These calculated values have been blurred a little, so none is exact

[approximate HSE06] diamond-cubic C, V_C-mediated As_C diffusion, 1- charge state (remark: r2SCAN's barrier changed by -0.77 eV from the smaller supercell to the larger, so it may not be converged in the cell's size): migration energy (E_m) for three-dimensional transport = 8.6 eV
[approximate HSE06] monoclinic ZrO2, migration of the sodium interstitial, 1+ charge state: ΔE_m for migration in the (-1 0 2) plane = 2.04 eV
[approximate HSE06] rhombohedral YOF, migration of the zinc interstitial, 2+ charge state: ΔE_m for migration in the (0 0 1) plane = 2.59 eV
[approximate HSE06] zinc blende InP, migration of the antimony interstitial, 1+ charge state: migration energy (E_m) for three-dimensional transport = 0.57 eV
[approximate HSE06] rhombohedral TaLiO3, migration of the sulfur interstitial, 2+ charge state: migration energy (E_m) for three-dimensional transport = 0.68 eV
[approximate r²SCAN] wurtzite AlN, migration of the sulfur interstitial, neutral charge state: migration energy (E_m) for three-dimensional transport = 1.55 eV
[approximate r²SCAN] rock salt TiC, V_Ti-mediated Cu_Ti diffusion (remark: The search reached its limit of time before it had tried every likely hop, so a lower path is likelier than usual; The C atoms round a vacancy of Ti can bond to each other in many ways, of which a search meets only some): migration energy (E_m) for three-dimensional transport = 5.15 eV
[approximate HSE06] β-Ga2O3, V_O-mediated N_O diffusion, 1- charge state: energy barrier for migration along [0 1 0] = 4.14 eV
[approximate HSE06] CaF2 in Fm-3m, Cu migration by the interstitial mechanism, fluorite-type, charge +2, unpaired electrons: 1: migration energy (E_m) for three-dimensional transport = 1.78 eV
[approximate r²SCAN] α-quartz GeO2, migration of the zirconium interstitial, 4+ charge state: energy barrier for migration along [0 0 1] = 0.94 eV
[approximate HSE06] bixbyite Y2O3, migration of the gold interstitial, 1- charge state: migration energy (E_m) for three-dimensional transport = 1.79 eV
[approximate r²SCAN] fcc Au, V_Au-mediated Pd_Au diffusion: migration energy (E_m) for three-dimensional transport = 0.49 eV
[approximate r²SCAN] ordered zinc blende Si0.5Ge0.5, migration of the vanadium interstitial, 2+ charge state, unpaired electrons: 3: migration energy (E_m) for three-dimensional transport = 1.34 eV
[approximate r²SCAN] zircon-type ZrSiO4, migration of the cobalt interstitial, 1+ charge state, unpaired electrons: 2 (remark: By the program's test, r2SCAN's top is a crossing of two electronic states, and not a smooth saddle): energy barrier for migration along [0 0 1] = 0.33 eV